These calculated values have been blurred a little, so none is exact.

For the metastable E_CBM - E(+4/+3) for the complex formed by carbon at the gallium position and phosphorus at the nitrogen position in wurtzite GaN (remark: C_Ga–P_N can rearrange into a lower defect), the approximate HSE06 hybrid DFT value is 3.4 eV.
With exchange and correlation described by approximate r2SCAN with HSE06 band edges, the p-type barrier height for an YIr2/Ge (111) Schottky contact (remark: this method failed its lab check) is about 0.6 eV.
According to approximate r2SCAN meta-GGA, the segregation energy E_seg from the Si0.75Ge0.25 interior for the Si0.75Ge0.25/Si(001) heterojunction with N on an interfacial Ge or Si site (1.69 x 10^14 cm^-2) (remark: another sort of site lies lower; the alloy is an ordered stand-in; a nearly equal site gives another shift) equals about 0.05 eV.
The n-type barrier height that approximate r2SCAN with HSE06 band edges assigns to an ErAs/GaP (110) Schottky contact (remark: this method failed a lab check: a barrier's change between two contacts on one III–V crystal; this method failed a lab check: a barrier's change between two nitrides or other such compounds on Si or Ge; 4f levels left out) is 1.6 eV.
The metastable E_CBM - E(0/-1) for Hf on Si's site next to P on Si's site in beta-Si3N4 (P63/m), according to approximate HSE06 hybrid DFT, is 2.67 eV.
The approximate r2SCAN meta-GGA result for the energy of the highest-lying transition state in which the impurity atom moves of diffusion of silver-site tin via silver vacancies in fcc Ag is 0.4 eV.
In this work, the conduction band offset ΔE_c (positive if lower in AlAs) for AlAs/In0.125Ga0.875As on GaAs(110) at the approximate HSE06 + spin-orbit coupling level is -0.22 eV.
Estimated binding energy E_b for neutral pair from neutral constituents (positive means attraction) for the complex formed by beryllium at the gallium position and zinc at the gallium position in beta-Ga2O3 (approximate HSE06 hybrid DFT): about 0.6 eV.
Density functional theory with approximate HSE06 hybrid DFT puts the energy on the As site in the first atomic layer of In0.5Ga0.5As relative to the main interface site for antimony substituted for arsenic at the interface of In0.5Al0.5As grown on In0.5Ga0.5As(001) (1.44 x 10^14 cm^-2) at about 0.0 eV.
We consider hexagonal MoS2 (0001) grown on cubic BaF2 (111), for which the approximate r2SCAN+rVV10 with HSE06 band edges valence band offset ΔE_v (positive if lower in BaF2) is about 3.69 eV.
As for crystalline AgRh on amorphous HfO2 (remark: a learned potential made the glass), the unrelaxed W_ad with approximate r2SCAN meta-GGA comes out at about 0.74 J m-2.
If approximate HSE06 hybrid DFT is used for a silicon divacancy in 4H-SiC (remark: v_Si–v_Si(-1) can rearrange into a lower defect; the host may rearrange around v_Si–v_Si(-1); v_Si can rearrange into a lower defect), the resulting binding energy E_b for Vac_Si^-1 + Vac_Si^0 → (Vac_Si-Vac_Si)^-1 (positive means attraction) is 0.3 eV.
For monoclinic Zn3Mo2O9 (10-2) grown on tetragonal Zr3GeO8 (001), approximate r2SCAN+rVV10 with HSE06 band edges gives the conduction band offset ΔE_c (positive if lower in Zr3GeO8) as about -0.51 eV.
Approximate HSE06 hybrid DFT puts the dopant energy on the Ga sublattice deep inside In0.5Ga0.5P, relative to the primary interface site for B substituting for Al, Ga or In at the In0.5Al0.5P/In0.5Ga0.5P(001) interface (1.55 x 10^14 cm^-2) at about 0.0 eV.
In the case of the Pt (111)–Y2SiO5 (001) (X2 oxyorthosilicate type) interface (remark: this method failed a lab check: a work of adhesion's change between two substrates), the work of separation from approximate r2SCAN+rVV10 is 1.05 J m-2.
